Surrogate-model predictions

wurtzite GaN, Be_Ga-Fe_i complex | estimated HSE06 | E_B (neutral): 3.51 eV
α-Al2O3, single Mo atom replacing Al as a nearest neighbour of a single Cl atom replacing O | surrogate HSE06 | neutral complex dissociation energy: 2.94 eV
HfO2 (Pca21), O monovacancy with the P-on-O substitution as its nearest neighbour | surrogate HSE06 (remark: shallow levels aren't counted) | +1/-1 level relative to the VBM: 4.37 eV
SiO2 (P3221), migration of interstitial S, α-quartz, charge +2 | ML-predicted r2SCAN | migration barrier: 0.76 eV
monoclinic ZrO2, nearest-neighbor pair of P replacing a Zr atom and In at a Zr site | ML-HSE06 (remark: shallow levels aren't counted) | 0/-2 thermodynamic level (from VBM): 4.31 eV
wurtzite AlN, extra Mn atom between lattice sites in the first coordination shell of the Fe-on-Al substitution | surrogate HSE06 (remark: shallow levels aren't counted) | thermodynamic +3/+2 level above the valence band: 0.5 eV
SiC (F-43m), vacancy-mediated Fe diffusion, 3C, on Si's site, paired with a vacancy of Si, charge -2 | ML-predicted r2SCAN | diffusion barrier: 4.11 eV
TiO2 (I41/amd), Co atom at an interstitial site with charge 0, anatase | surrogate HSE06 | migration energy: 0.67 eV
La2O3, Br(i)(-1), hexagonal | ML-estimated r2SCAN | diffusion barrier: 0.9 eV
cubic diamond (C), B_C-I_C complex | surrogate HSE06 | stabilization energy of the pair in B_C(-1) + I_C(+1) → B_C–I_C(0): 1.99 eV
Hf0.5Zr0.5O2 in hafnia's polar orthorhombic form, with Hf and Zr in alternate (001) planes, interstitial Fe [0] | ML-estimated HSE06 | migration barrier: 1.5 eV
β-Ga2O3, Al occupying one Ga site adjacent to N on the O sublattice | surrogate HSE06 | stabilization energy of the pair in Al_Ga(0) + N_O(+3) → Al_Ga–N_O(+3): -0.31 eV
zinc-blende InP (F-43m), Mo_In-Sr_In complex | surrogate HSE06 (remark: shallow levels aren't counted) | E(+2/+1) − E_VBM: 0.46 eV
rutile SnO2 (P42/mnm), Zn on Sn's site next to interstitial Fe | estimated HSE06 (remark: shallow levels aren't counted) | ε(+1/0) referenced to the valence band edge: 1.63 eV
zircon-type ZrSiO4, H at an interstitial site immediately neighbouring Al at a site normally held by Zr | estimated HSE06 | complex binding energy with E_F at the valence band's top: 0.03 eV
ceria (CeO2) (Fm-3m), nearest-neighbor pair of Zn in place of one Ce atom and substitutional I on the O sublattice | ML-predicted HSE06 | E_B (neutral): 4.49 eV